Surrogate-model predictions

AgBr(100)/Ge(111) | surrogate r2SCAN+rVV10 | interfacial work of separation: 0.93 J m⁻²
MgF$_2$(110)/BaF$_2$(110) | surrogate r2SCAN+rVV10 | interfacial work of separation: 0.55 J m⁻²
Ca(001)/fluorite-type ThO$_2$(110) stack | surrogate r2SCAN+rVV10 (remark: this method failed a lab check: a work of adhesion's change between two substrates) | interfacial work of separation: 0.83 J m⁻²
I41md NbAs(103) on Fd-3m ZrW2(110) | surrogate r2SCAN+rVV10 | interfacial work of separation: 3.71 J m⁻²
HoTe(100)/ZnIn$_2$Te$_4$(100) | surrogate r2SCAN+rVV10 (remark: this method failed a lab check: work of separation) | interfacial work of separation: 0.67 J m⁻²
Zn(0001)/Al$_5$C$_3$N(0001) | surrogate r2SCAN+rVV10 (remark: this method failed a lab check: work of separation) | interfacial work of separation: 0.95 J m⁻²
I41md NbAs(103) on P63/mmc PtSb(10-10) | surrogate r2SCAN+rVV10 | interfacial work of separation: 1.03 J m⁻²
HoTl(100)/ZnTiO$_3$(10$\bar{1}$4) | surrogate r2SCAN+rVV10 (remark: this method failed a lab check: work of separation) | interfacial work of separation: 2.91 J m⁻²